Estimated by a model fitted to DFT

Ni(001) on top of B-terminated CuAl2-type Ta<sub>2</sub>B(001) was studied in ML-r2SCAN+rVV10 (remark: this method has passed no lab check, and failed one on pairs that react), where its work of separation equals 4.92 J/m².

Within ML-r2SCAN+rVV10, a Ta<sub>4</sub>AlC<sub>3</sub>(0001) (P6<sub>3</sub>/mmc)/CuI(10-10) (P6<sub>3</sub>mc) junction (remark: this method failed a lab check: work of separation) is found to have a work of separation of 1.49 J/m².

Cu3Au(111) on GeO2(100) (rutile structure) was studied in ML-r2SCAN+rVV10 (remark: this method failed a lab check: a work of adhesion's change between two substrates), where its work of separation equals 0.7 J/m².

a PdHg(101) (P4/mmm)/Nb<sub>3</sub>Ge(100) (Pm-3n) junction was studied in ML-r2SCAN+rVV10, where its work of separation equals 2.8 J/m².